# Neural-network predictions for possibly hypothetical materials (not calculations)

ML-r2SCAN+rVV10 run on TaLi2NaSe4 (P-42m) finished: hole eff. mass = 1.95 m_0
ML-r2SCAN+rVV10 run on CaAgTl2Br5 (Cmc21) finished: hole eff. mass = 1.89 m_0
ML-r2SCAN+rVV10 run on CdLaRbS3 (Cmcm) finished: hole eff. mass = 1.95 m_0
ML-r2SCAN run on BiYO3 (R3c) finished: hole eff. mass = 4.6 m_0